# Machine-learning estimates for real and hypothetical materials (not simulated directly)

Calculations on monoclinic Ca<sub>2</sub>CoSbO<sub>6</sub> (P2<sub>1</sub>/m) with ML-r2SCAN+U yield a Poisson ratio of 0.278.

Calculations on rhombohedral Mn<sub>8</sub>Nb<sub>6</sub>Ga<sub>2</sub>Si<sub>2</sub>C<sub>5</sub> (R3) with ML-r2SCAN meta-GGA yield a Poisson ratio of 0.242.

Calculations on tetragonal Co<sub>2</sub>VO(BrO<sub>4</sub>)<sub>2</sub> (I4cm) with ML-r2SCAN+U yield a Poisson ratio of 0.251.

Calculations on tetragonal MgRuIrB<sub>2</sub> (I-4m2) with ML-r2SCAN meta-GGA yield a Poisson ratio of 0.309.

Calculations on trigonal Mn<sub>3</sub>NiMo<sub>2</sub>F<sub>18</sub> (P3<sub>2</sub>21) with ML-r2SCAN+U yield a Poisson ratio of 0.275.

Calculations on trigonal Ti<sub>3</sub>Bi<sub>2</sub>Pb (P3<sub>1</sub>) with ML-r2SCAN+rVV10 yield a Poisson ratio of 0.272.

With ML-r2SCAN meta-GGA, we obtain for Cs2TiGe3O9 (P63/m) a Poisson ratio of 0.246.

Calculations on orthorhombic zinc orthotitanate (Imma) with ML-r2SCAN meta-GGA yield a Poisson ratio of 0.332.

With ML-r2SCAN meta-GGA, we obtain for triclinic RuGe<sub>4</sub>As<sub>4</sub> (P1) a Poisson ratio of 0.212.

Calculations on triclinic AgHf<sub>3</sub>S<sub>6</sub> (P1) with ML-r2SCAN meta-GGA yield a Poisson ratio of 0.283.

With ML-r2SCAN meta-GGA, we obtain for monoclinic Cu<sub>2</sub>Al<sub>2</sub>TeS<sub>3</sub> (C2) a Poisson ratio of 0.306.

With ML-r2SCAN meta-GGA, we obtain for orthorhombic Ca<sub>3</sub>Mn<sub>2</sub>Cr<sub>2</sub>Ga<sub>3</sub>CuPd (Pmmm) a Poisson ratio of 0.246.

With ML-r2SCAN meta-GGA, we obtain for Sr3Ag7In4 (C2/m) a Poisson ratio of 0.339.

Calculations on monoclinic Hf<sub>2</sub>VS<sub>4</sub> (C2/m) with ML-r2SCAN meta-GGA yield a Poisson ratio of 0.228.

Calculations on Ti4AuIn3 (I4/mmm) with ML-r2SCAN meta-GGA yield a Poisson ratio of 0.262.

Calculations on orthorhombic YInTe<sub>3</sub> (Pna2<sub>1</sub>) with ML-r2SCAN meta-GGA yield a Poisson ratio of 0.286.

Calculations on rhombohedral Ba<sub>2</sub>Al<sub>4</sub>GaCoAg<sub>2</sub> (R3m) with ML-r2SCAN meta-GGA yield a Poisson ratio of 0.269.

Calculations on cubic Be<sub>3</sub>Pd<sub>4</sub>Sn<sub>3</sub>O<sub>12</sub>Se (P-43n) with ML-r2SCAN+U yield a Poisson ratio of 0.341.

Calculations on rhombohedral MgTl<sub>2</sub>SnSe<sub>6</sub> (R3) with ML-r2SCAN meta-GGA yield a Poisson ratio of 0.335.

Calculations on rhombohedral Cu<sub>2</sub>Cr<sub>3</sub>NaS<sub>8</sub> (R-3m) with ML-r2SCAN meta-GGA yield a Poisson ratio of 0.324.

With ML-r2SCAN+rVV10, we obtain for trigonal SrCaCdP<sub>2</sub> (P-3) a Poisson ratio of 0.235.

Calculations on monoclinic In<sub>8</sub>Pd<sub>2</sub>Au (C2/m) with ML-r2SCAN meta-GGA yield a Poisson ratio of 0.360.

With ML-r2SCAN meta-GGA, we obtain for tetragonal Na<sub>2</sub>PdBr<sub>4</sub> (P4/ncc) a Poisson ratio of 0.305.

With ML-r2SCAN+U, we obtain for CeMoO6Sc (P21/c) a Poisson ratio of 0.308.